Approximate values from a learned model for materials that may not exist.

Ag₁₂Be₈SnTb₃Zr₃ (Pmm2)
functional: ML-r²SCAN
formation energy per atom: -0.2 eV per atom

β-In₀.₅Ga₁.₅O₃/β-Al₀.₅In₀.₅GaO₃ interface (substrate: β-AlGaO₃(2̄01))
functional: an ML model of a dielectric-dependent hybrid + SOC
remark: this method failed a lab check
Ec(β-Al₀.₅In₀.₅GaO₃) - Ec(β-In₀.₅Ga₁.₅O₃): 0.3 eV

Sn8Se9 (R-3m), Sn and Se on each other's sites, charge: 0
functional: ML-r2SCAN+rVV10
defect formation energy E_form of a closely spaced antisite pair: 1.4 eV

film of ScGa₃ on gallium antimonide (110)
functional: ML-r2SCAN with HSE06 band edges
remark: this method failed a lab check
n-type Schottky barrier: 0.3 eV

film of indium phosphide (110) on tantalum (110), lattice match 2
functional: ML-r2SCAN+rVV10
remark: this method failed a lab check
work of separation W_sep: 3.1 J/m^2

ML platinum diselenide on a Td-MoTe₂ electrode
functional: ML-r2SCAN+rVV10
rigid work of separation: 0.3 J/m^2

CuK₃Te₂ (R3̄c)
functional: ML-r2SCAN+rVV10
remark: without LO-TO splitting
highest phonon wavenumber at q = 0 (without LO–TO splitting): 263 1/cm

Ge₀.₁₉Te₀.₂₃Se₀.₅₈ glass
functional: an ML model of a learned potential
specific mass: 4.4 g/cc

BaNiPtSb₂ (P4/nmm)
functional: ML-HSE
estimated band gap: 0.0 eV

F₆MoTl (Immm)
functional: ML-HSE
estimated band gap: 2.4 eV

Y₀.₅₈Al₀.₃₁P₀.₁₁O₁.₆₁ glass
functional: ML-r²SCAN
remark: a learned potential made the glass
static dielectric constant: 14

hafnium oxysulfide (HfOS) (P2₁3), Y at the Hf position (Y_Hf)
functional: ML-r2SCAN with HSE06 band edges
remark: further charges may be stable
E(0/-1) - E_VBM: 0.3 eV

Ge₃Hf (Cmcm)
functional: ML-r2SCAN, quasi-harmonic to first order
αV/3 at 300 K (r2SCAN): 11 ppm/K

terbium gallium garnet (Ga₅O₁₂Tb₃)
functional: ML-r²SCAN
remark: 4f levels left out
estimated band gap: 4.2 eV

C₂MoW(101̄1) (P6₃/mmc)
functional: ML-RPBE
H adsorption energy (RPBE): -0.8 eV

Rb2LiCuCl6 (Fm-3m)
functional: ML-r²SCAN
remark: without LO-TO splitting
highest phonon wavenumber at q = 0 (without LO–TO splitting): 310 1/cm

AuPtZr(102) (Pnma)
functional: ML-RPBE
O adsorption energy (RPBE): -0.9 eV

AgF₁₂Li₁₁(112) (Pmmm)
functional: ML-r²SCAN
E_surf: 0.5 J/m^2

copper indium sulfide (103) with a barium disilicate (100) overlayer
functional: ML-r2SCAN+rVV10 with HSE06 band edges
Ev(BaSi₂O₅) - Ev(CuInS₂): -1.9 eV

zirconium monogermanide (110) deposited on germanium (100)
functional: ML-r2SCAN+rVV10 with HSE06 band edges
remark: this method failed a lab check
n-type Schottky barrier: 0.7 eV

Si₀.₄₈Te₀.₄₂La₀.₁O₁.₉₅ glass
functional: ML-r²SCAN
remark: a learned potential made the glass
static dielectric constant: 11

Cs₂O₂Ra (R3̄m)
functional: ML-r²SCAN
total (electronic + ionic) dielectric constant: 17

ML germanium monosulfide on a gallium (010) electrode
functional: ML-r2SCAN+rVV10 with HSE06 band edges
remark: this method failed a lab check
n-type Schottky barrier: 1.0 eV

AsGa₂P(110) (I4̄2d)
functional: ML-r²SCAN
E_surf: 0.8 J/m^2